{"formula": "Mg2 O10 Sn3 Sr2", "sg": "Cmce, no. 64", "xc": "ML-r2SCAN+rVV10", "net magnetization [μB/atom]": 0.000}
{"formula": "Ta2AuRh", "sg": "P4/mmm", "xc": "ML-r2SCAN", "volume-specific absorption cross-section σ_abs/V of a small sphere in H₂O (400–700 nm) [μm²/μm³]": 15.2}